Estimated by a model fitted to DFT

compound  case  method  remark  result
monoclinic HfO2  one H atom in an interstitial position paired with a single Cu interstitial at nearest-neighbour distance  surrogate HSE06  shallow levels aren't counted  +2/0 charge-state transition energy above the VBM 3.64 eV
hexagonal GaN  first-neighbour pair formed by the Mn interstitial and the C-on-N substitution  ML-estimated HSE06  shallow levels aren't counted  E(0/-1) − E_VBM 3.13 eV